Machine-learning estimates, not calculations

polar orthorhombic HfO2, F at a site normally held by O immediately neighbouring substitutional Be on the Hf site | ML-predicted HSE06 | stabilization energy of the pair in Be_Hf(-2) + F_O(+1) → Be_Hf–F_O(-1) 1.09 eV
diamond, one K atom in an interstitial position paired with the C vacancy at nearest-neighbour distance | estimated HSE06 | defect-pair binding energy for v_C(-2) + K_i(+1) → v_C–K_i(-1) 7.03 eV
wurtzite GaN, complex of Sb in place of one Ga atom and a Sn atom occupying a Ga site | ML-HSE06 (remark: shallow levels aren't counted) | +3/+2 ionization level above the VBM 2.84 eV
θ-Al2O3, extra Li atom between lattice sites and Cr at an interstitial site side by side | ML-estimated HSE06 (remark: shallow levels aren't counted) | 0/-1 thermodynamic level (from VBM) 6.53 eV
bixbyite In2O3 (Ia-3), nearest-neighbour pair of the Hf-on-In substitution and the S-on-O substitution | surrogate HSE06 | binding energy when E_F lies at the conduction band's bottom -0.27 eV
B1 MgO, pair made of F in an interstitial position and vanadium in an interstitial position | ML-hybrid DFT (HSE06) | complex binding energy (energy cost of separating the pair) for n-type limit, E_F = E_c 0.41 eV
ZrO2 (P21/c), migration of interstitial Sn, monoclinic, charge +2 | surrogate r2SCAN | long-range migration barrier 2.47 eV
4H-SiC, Cl substituting for C adjacent to Al substituting for Si | surrogate HSE06 (remark: shallow levels aren't counted) | thermodynamic +1/0 level above the valence band 2.52 eV
β-Si3N4, Ca in place of one Si atom next to interstitial O | surrogate HSE06 (remark: shallow levels aren't counted) | +2/+1 ionization level above the VBM 0.01 eV
hexagonal La2O3, fluorine on the oxygen site paired with a K_i interstitial | surrogate HSE06 | binding energy with pair and constituents neutral 0.6 eV
α-quartz SiO2 (P3221), first-neighbour pair formed by Y substituting for Si and the Cu_i defect | estimated HSE06 | binding energy with pair and constituents neutral 6.18 eV
silicon, As_Si-Li_i pair | ML-estimated HSE06 | binding energy, neutral complex from neutral partners 0.04 eV
zinc-blende GaAs, As_Ga-Be_Ga pair | ML-estimated HSE06 | binding energy for all-neutral constituents 1.16 eV
wurtzite ZnO (P63mc), Se-on-O substitution as a nearest neighbour of Ge occupying one Zn site | surrogate HSE06 | E_B (neutral) 0.25 eV
ZnSe, Lu_Zn + V_Zn complex [-1], zinc-blende | ML-predicted HSE06 | migration energy 1.64 eV
hafnon, HfSiO4, Zr_Si substitutional defect directly beside P on the Si sublattice | estimated HSE06 (remark: shallow levels aren't counted) | ε(+1/-1) − E_V 5.52 eV